Estimates, from a fitted model

For each compound: ML-estimated formation enthalpy [eV/atom]; ML-estimated volume per atom V₀ [Å³]; ML-estimated bulk modulus [GPa]; ML-estimated thermal conductivity k [W/(m K)]; ML-estimated Debye characteristic temperature [K]
Ni51Hf14 = -0.48, 12.6, 188, 21.3, 343
KTm4ClO10 = -2.95, 13.8, 109, 1.64, 372
SrNd2PtS5 = -1.92, 22, 76, 1.36, 266
BaZn(GeO3)2 = -2.27, 14.1, 81, 2.23, 373
B5Rh4 = -0.33, 9.7, 261, 29.7, 519
rubidium calcium chloride = -2.62, 30, 23.7, 1.56, 230
Na6I4O = -1.46, 28, 20.5, 0.85, 186
As2MoO6 (#18) = -1.61, 13.9, 36.0, 2.66, 318
Nb4Ni2MoO14 = -2.45, 11.1, 196, 2.54, 510
Ru3Cu = 0.09, 13.2, 247, 62, 454
SmRu6 = 0.02, 16.0, 206, 17.6, 324
Sr(BrO3)2 = -0.82, 16.4, 31.9, 1.63, 257
titanium diphosphide = -0.88, 14.4, 151, 12.7, 641
NbAl1.4Cu0.6 = -0.43, 15.3, 158, 25.5, 502
Co3S (#82) = -0.21, 11.8, 163, 2.64, 376
CaYbBr5 = -2.17, 33, 18.3, 0.96, 151
CeSiSe4 = -1.29, 27, 42.7, 1.26, 213
ZrSn = -0.69, 22, 105, 13.5, 294
Mn2Se = -0.42, 16.4, 64, 4.14, 274
Cs3Tb2I9 = -1.72, 46, 11.9, 0.403, 108
PbI3Br4Cl9 = -0.45, 33, 10.6, 0.53, 117
Rh0.0536Ir0.6164S2 = -0.47, 16.6, 122, 9.9, 385
Nd8O3 = -1.61, 24, 61, 8.6, 224
Te4Pd3 = -0.37, 23, 71, 19.1, 207